At the ML-r2SCAN+rVV10 level, 1L palladium diselenide on a purple plague (111) electrode shows an unrelaxed work of separation W_sep of 2.08 J/m2.

At the ML-r2SCAN+rVV10 level, 1L gallium(II) sulfide on a Ti2CCl2 electrode shows an unrelaxed work of separation W_sep of 0.23 J/m2.

According to ML-r2SCAN+rVV10, 1L bismuth oxyiodide on an iridium oxide (110) electrode has an unrelaxed work of separation W_sep of 0.72 J/m2.

According to ML-r2SCAN+rVV10, 1L zirconium trisulfide on a zirconium silicon sulfide electrode has an unrelaxed work of separation W_sep of 0.31 J/m2.

According to ML-r2SCAN+rVV10, monolayer BiOI on Cd(0001) has an unrelaxed work of separation W_sep of 0.34 J/m2.

According to ML-r2SCAN+rVV10, 1L zirconium diselenide on a tantalum (111) electrode has an unrelaxed work of separation W_sep of 2.25 J/m2.

At the ML-r2SCAN+rVV10 level, 1L zirconium disulfide on a niobium disulfide electrode shows an unrelaxed work of separation W_sep of 0.26 J/m2.

According to ML-r2SCAN+rVV10, monolayer ZrNCl on NbS2 has an unrelaxed work of separation W_sep of 0.24 J/m2.

At the ML-r2SCAN+rVV10 level, 1L tin monosulfide on a cadmium (10-10) electrode shows an unrelaxed work of separation W_sep of 0.52 J/m2.

At the ML-r2SCAN+rVV10 level, 1L zirconium trisulfide on a rhodium (111) electrode shows an unrelaxed work of separation W_sep of 2.56 J/m2.

At the ML-r2SCAN+rVV10 level, 1L zirconium triselenide on a zirconium ditelluride electrode shows an unrelaxed work of separation W_sep of 0.28 J/m2.

At the ML-r2SCAN+rVV10 level, 1L molybdenum ditelluride on a titanium disulfide electrode shows an unrelaxed work of separation W_sep of 0.32 J/m2.